Estimated by a model fitted to DFT

When C on the Si sublattice paired with the Se-on-C substitution at nearest-neighbour distance in 4H-SiC is calculated with ML-HSE06 (remark: shallow levels aren't counted), the +1/0 level, VBM-referenced is 2.3 eV.
When La on the Hf sublattice and Hf on the O sublattice side by side in monoclinic HfO2 is calculated with ML-predicted HSE06 (remark: shallow levels aren't counted), the ε(0/-1) referenced to the valence band edge is 4.15 eV.
When Ga on Al's site next to Sc on Al's site in α-Al2O3 is calculated with ML-estimated HSE06 (remark: shallow levels aren't counted), the E(+1/0) − E_VBM is 0.28 eV.